| formula | symmetry | theory | electronic density of states at the Fermi level N(E$_F$) [per eV per atom] |
|---|---|---|---|
| orthorhombic V$_6$Zn$_5$Sn | Cmmm | ML-r2SCAN | 0.334 |
| tetragonal AgPdZnF$_2$ | I$\bar{4}$m2 | ML-r2SCAN | 0.148 |
| cubic SrThAgIn | F$\bar{4}$3m | ML-r2SCAN | 0.73 |
| Hf2Ti2Pd13Pt3 | C2 | ML-r2SCAN | 0.388 |
| monoclinic Y$_4$SiAsSe$_2$ | P2/m | ML-r2SCAN | 0.221 |
| tetragonal VAg$_2$Pd$_4$Ru | P4/mmm | ML-r2SCAN | 0.65 |
| trigonal Ti$_3$NbGa$_2$N$_2$ | P3m1 | ML-r2SCAN | 0.450 |
| monoclinic In$_2$Pd$_5$Ga$_2$ | C2/m | ML-r2SCAN | 0.323 |
| tetragonal Ba$_8$Pb$_{23}$DyO$_{32}$ | P4/mmm | ML-r2SCAN | 0.090 |
| cubic VZn$_7$ | Fm$\bar{3}$m | ML-r2SCAN | 0.321 |
| tetragonal NbCuMo$_{14}$ | P4/mmm | ML-r2SCAN | 0.508 |
| cubic ScPdCuAl | F$\bar{4}$3m | ML-r2SCAN | 0.491 |